# Machine-learning estimates for materials that may not exist

ML-HSE06 gives Ca$_{3}$Ga$_{8}$Al$_{2}$Sn$_{3}$P$_{16}$ [Pmn2$_{1}$] an estimated band gap of 1.6 eV.

ML-HSE06 predicts that La$_{2}$Po$_{5}$O$_{13}$ [P$\bar{1}$] has an estimated band gap of 3.5 eV.

ML-HSE06 gives Sr5Ge2N6 [C2/m] an estimated band gap of 2.6 eV.

ML-HSEsol predicts that BaSr$_{2}$CaTe$_{4}$ (barium strontium calcium telluride) [P2/m] has an estimated band gap of 2.2 eV.

ML-HSE06 gives Ba$_{2}$MnHfTe$_{5}$ (barium manganese hafnium telluride) [Cmc2$_{1}$] an estimated band gap of 0.9 eV.

ML-HSE06 predicts that tungsten(VI) dichloride dioxide [Cc] has an estimated band gap of 3.1 eV.

ML-HSE06 predicts that La$_{5}$HoHf$_{3}$Al$_{3}$AgO$_{20}$ [P$\bar{1}$] (remark: 4f levels left out) has an estimated band gap of 4.6 eV.

ML-HSE06 predicts that BaCdGeTe$_{4}$ [I4$_{1}$/a] has an estimated band gap of 1.0 eV.

ML-HSE06 gives Tl$_{2}$CeSbS$_{4}$ [P$\bar{1}$] an estimated band gap of 1.9 eV.

ML-HSE06 predicts that Ta$_{2}$V$_{2}$Cr$_{2}$O$_{13}$ (tantalum vanadium chromium oxide) [P2/c] has an estimated band gap of 2.6 eV.

ML-HSE06 predicts that PbGa$_{2}$Te$_{4}$ (lead gallium telluride) [Cccm] has an estimated band gap of 1.1 eV.

ML-HSE06 predicts that Y$_{3}$InTe$_{6}$ (yttrium indium telluride) [R3] has an estimated band gap of 1.0 eV.